Crystal, Space group, Method, Remark, Electronic band gap at the r2SCAN+SOC level [eV]
BaRa2Tl3Br3O6, P21/m, ML-r2SCAN+SOC, -, 1.48
Ba2Pt3O8 (barium platinum oxide), "Pna21, #33", ML-r2SCAN+SOC, -, 1.19
La2Nd6Mg4Tl3BiO24, P63mc, ML-r2SCAN+SOC, 4f levels left out, 1.25
K2ZnGeS4, "I-42m, #121", ML-r2SCAN+SOC, -, 2.86
HgBeSe2 (mercury beryllium selenide), "C2/c, #15", ML-r2SCAN+SOC, -, 1.68
Tl2HgSiS4, "I-42m, #121", ML-r2SCAN+SOC, -, 1.11
K3CeSc3Se8, R-3m, ML-r2SCAN+SOC, -, 0.86
Sr2MgC6O6P6, R-3, ML-r2SCAN+SOC, -, 3.29